Estimates for ideal, clean interfaces

According to estimated r2SCAN+rVV10, Pnma SrZrO3(010) on I-42m Cu2CdSnS4(001) has a work of separation of 0.89 J/m².
According to estimated r2SCAN+rVV10, cubic TaN (100) on trigonal SrMg₂As₂ (0001) (remark: this method failed a lab check: work of separation) has a work of separation of 1.22 J/m².
According to estimated r2SCAN+rVV10, Ba (110) on Si-terminated Mo₅Si₃ (110) (remark: this method has passed no lab check, and failed one on pairs that react) has a work of separation of 1.9 J/m².
According to estimated r2SCAN+rVV10, orthorhombic YF₃ (010) on rhombohedral KHoS₂ (101̄4) has a work of separation of 0.45 J/m².
At the estimated r2SCAN+rVV10 level, bcc Ra (100) on rock-salt PaAs (100) shows a work of separation of 0.83 J/m².
According to estimated r2SCAN+rVV10, orthorhombic HfSi (001) on 413 MAX phase AlTi₄N₃ (0001) has a work of separation of 3.95 J/m².
At the estimated r2SCAN+rVV10 level, cubic ScPt (111) on B2 HoRh (100) shows a work of separation of 3.79 J/m².
According to estimated r2SCAN+rVV10, zinc-blende BeTe (110) on antifluorite K₂Te (111) has a work of separation of 0.17 J/m².
According to estimated r2SCAN+rVV10, Cmcm NiB(010) on Pm-3m Ni3Si(110) has a work of separation of 4.02 J/m².
According to estimated r2SCAN+rVV10, F-43m BeTe(110) on Pnma LaGaO3(100) has a work of separation of 1.78 J/m².
According to estimated r2SCAN+rVV10, cubic HfC (100) on fcc Ni (100) has a work of separation of 3.09 J/m².
According to estimated r2SCAN+rVV10, Pb(111) on Si-ended Mo5Si3(110) (W5Si3 structure) (remark: this method has passed no lab check, and failed one on pairs that react) has a work of separation of 1.18 J/m².
At the estimated r2SCAN+rVV10 level, P6/mmm YB2(10-11) on Fm-3m Rb2SnCl6(110) (remark: this method failed a lab check: work of separation) shows a work of separation of 1.55 J/m².
At the estimated r2SCAN+rVV10 level, AgMg (110) on V-terminated V₃Si (001) (remark: this method has passed no lab check, and failed one on pairs that react) shows a work of separation of 2.42 J/m².
At the estimated r2SCAN+rVV10 level, fcc Pd (111) on hexagonal CdS (112̄0) (remark: this method failed a lab check: work of separation) shows a work of separation of 1.6 J/m².
At the estimated r2SCAN+rVV10 level, Cu(111) on YF3(001) (β-YF3 structure) (remark: this method failed a lab check: a work of adhesion's change between two substrates) shows a work of separation of 0.66 J/m².
At the estimated r2SCAN+rVV10 level, cubic ScPtSb (110) on rhombohedral CuInO₂ (011̄2) shows a work of separation of 1.86 J/m².
According to estimated r2SCAN+rVV10, cubic DyH₂ (111) on orthorhombic PdSi (111) has a work of separation of 2.22 J/m².
At the estimated r2SCAN+rVV10 level, hexagonal Tc (101̄0) on orthorhombic Cu₃Sn (021) shows a work of separation of 4 J/m².
At the estimated r2SCAN+rVV10 level, I4/mmm TiAl3(101) on Fm-3m Pt(100) shows a work of separation of 5.22 J/m².
At the estimated r2SCAN+rVV10 level, Pm-3m Cu3Au(110) on Cc Cu2SiSe3(010) (remark: this method failed a lab check: work of separation) shows a work of separation of 1.62 J/m².
At the estimated r2SCAN+rVV10 level, La (111) on MgF₂ (101) (remark: this method failed a lab check: a work of adhesion's change between two substrates) shows a work of separation of 0.73 J/m².
According to estimated r2SCAN+rVV10, P63/mmc K3As(10-10) on P63/mmc WSe2(0001) has a work of separation of 0.31 J/m².
At the estimated r2SCAN+rVV10 level, Rh (001) on HfSiO₄ (100) (remark: this method failed a lab check: a work of adhesion's change between two substrates) shows a work of separation of 1.25 J/m².